Compound; Symmetry; System; Functional; Remark; Result
Mg₂SiS₄(121); #62; -; ML-r2SCAN; -; surface energy 0.55 J/m2
TiS₃ monolayer/Ta (100) interface; -; -; ML-r2SCAN+rVV10; -; unrelaxed work of separation 6.65 J/m²
AgRb₃Se₂; #167; -; ML-r2SCAN+rVV10; -; shear modulus 6.0 GPa
Ti2Ni2SnO6; P-1; -; ML-r2SCAN; -; bulk modulus 85 GPa
Si-Sc-Sr-Ti-O-N glass (cation ratio Si:Sc:Sr:Ti = 55:22:18:5, N/(N+O) = 0.14); -; -; ML-r2SCAN; a learned potential made the glass; formation energy -2.92 eV/atom
TlCs₃F₆; #139; -; ML-HSE06; -; estimated band gap 5.10 eV
neodymium aluminate(211); #221; from the bulk band edges; ML-HSE06; 4f levels left out; ionization energy 7.42 eV
YPt₂/β-Ga₂O₃ (100) stack; -; -; ML-r2SCAN; -; interface energy -1.63 J/m²
InAs₀.₇₅Sb₀.₂₅/In₀.₂₅Al₀.₇₅As₀.₈₁₂₅Sb₀.₁₈₇₅ on a (001) InAs substrate; -; -; ML-HSE06 + spin-orbit coupling; this method failed a lab check; hole barrier from the first layer into the second 0.30 eV
Zr₀.₃₅Al₀.₃₃Hf₀.₃₂Ox glass; -; -; ML-r2SCAN+rVV10; a learned potential made the glass; Young's modulus 147 GPa
C:H glass (16 at.% H, 2.508 g/cm3); -; -; ML-r2SCAN+rVV10; a learned potential made the glass; Young's modulus 382 GPa
Zr₂NaNS₂; #164; -; ML-r2SCAN; -; formation energy -1.76 eV/atom